To the reader: each result here is what a machine-learned model estimates the named functional would give, not a calculation or measurement. Some random noise has been added.

The entry for Zr occupying one Zn site adjacent to B at an interstitial site in ZnO records the ML-estimated HSE06 defect-pair binding energy (all species neutral, positive for attraction) as about 0.4 eV.
ML-estimated HSE06 predicts the neutral-state binding energy for the first-neighbour pair formed by a single Ti atom replacing Si and Bi substituting for C in 4H-SiC to be 1.53 eV.
According to ML-estimated HSE06, the pair binding strength (energy by which the neutral pair lies below its separate neutral constituents) for a defect pair in WS2 (P63/mmc) with the Ag_i defect next to an interstitial Nb atom equals about 0.23 eV.
For a system consisting of the nearest-neighbour pair of the As-on-Hf substitution and the H_i defect in Hf0.5Zr0.5O2 in hafnia's polar orthorhombic form, with Hf and Zr in alternate (001) planes (remark: all defects neutral), the ML-estimated HSE06 defect-defect binding energy is 1.9 eV.
The ML-estimated HSE06 data give the association energy (energy released on pairing, with all species neutral) for the 1NN complex of interstitial O with the Zr-on-Ti substitution in anatase TiO2 as 0.2 eV.
For reference, the ML-estimated HSE06 neutral-pair binding energy for the nearest-neighbour pair of the Al-on-B substitution and one Zr atom in an interstitial position in BAs (F-43m) is 0.83 eV.
Applied to GaAs containing an interstitial Zn atom and F at an interstitial site as nearest neighbours (remark: all defects neutral), ML-estimated HSE06 gives the defect-defect binding energy as 1.1 eV.
Modelling Cl at a site normally held by C directly beside a single S interstitial in SiC (P63mc) with ML-estimated HSE06, one finds that the complex binding energy (sum of the two neutral formation energies minus that of the neutral pair) is 2.8 eV.
The pair binding strength (energy by which the neutral pair lies below its separate neutral constituents) obtained with ML-estimated HSE06 for Ga occupying one Cu site as a nearest neighbour of Hf at a site normally held by Cu in Cu2O is 1.5 eV.
In the case of rutile TiO2 containing interstitial Au and Sb on the Ti sublattice as nearest neighbours, the pair binding energy (neutral charge states, negative if unbound) from ML-estimated HSE06 is about 1.5 eV.
ML-estimated HSE06 puts the pair binding energy for Mg on the In sublattice as a nearest neighbour of Se occupying one As site in InGaAs2 (P-4m2) (remark: all defects neutral) at 1.23 eV.
With exchange and correlation described by ML-estimated HSE06, the association energy (energy released on pairing, with all species neutral) for a complex of an extra Au atom between lattice sites and the Sb_Ge substitutional defect at nearest-neighbour separation in quartz-type GeO2 is about 2.5 eV.
